{"formula": "(100)-oriented nickel metaphosphate surface", "sg": "C2/c, no. 15", "xc": "ML-r²SCAN", "ionization energy [eV]": 7.9}